Surrogate-model predictions

Calculations on a complex of substitutional silicon on the hafnium site and substitutional copper on the hafnium site in baddeleyite-type HfO2 with ML-estimated HSE06 yield an E_bind ((Cu_Hf–Si_Hf)^{2+} formed from Cu_Hf^{+} + Si_Hf^{+}, > 0 is attractive) of 0.69 eV. Calculations on interstitial Be next to interstitial Li in wurtzite GaN (P63mc) with estimated HSE06 yield an E_bind ((Be_i–Li_i)^{+} formed from Be_i^{2+} + Li_i^{+} + 2 e⁻, > 0 is attractive) of -0.13 eV. With surrogate HSE06, we obtain for a complex of substitutional palladium on the carbon site and substitutional phosphorus on the carbon site in 4H-SiC (P63mc, No. 186) an E_bind (Fermi energy at the valence band edge, > 0 is attractive) of -0.73 eV. Calculations on Mg on B's site next to Ti on B's site in BN (F-43m) with ML-estimated HSE06 yield an E_bind (neutral pair from neutral constituents, > 0 is attractive) of 4.21 eV. With estimated HSE06, we obtain for a complex of substitutional niobium on the beryllium site and substitutional boron on the beryllium site in wurtzite BeO an E_bind ((B_Be–Nb_Be)^{2-} formed from B_Be^{-} + Nb_Be^{-}, > 0 is attractive) of 1.83 eV. With ML-HSE06, we obtain for a complex of an interstitial fluorine atom and substitutional titanium on the aluminum site in α-Al2O3 (R-3c, No. 167) an E_bind ((Ti_Al–F_i)^{-} formed from Ti_Al^{0} + F_i^{-}, > 0 is attractive) of 0.46 eV. With estimated HSE06, we obtain for a complex of substitutional phosphorus on the oxygen site and substitutional indium on the tin site in cassiterite (SnO2) an E_bind ((In_Sn–P_O)^{5+} formed from In_Sn^{0} + P_O^{5+}, > 0 is attractive) of 2.62 eV. With estimated HSE06, we obtain for a complex of the sulfur vacancy and substitutional boron on the zinc site in sphalerite (ZnS) an E_bind (Fermi energy at mid-gap, > 0 is attractive) of 0.32 eV.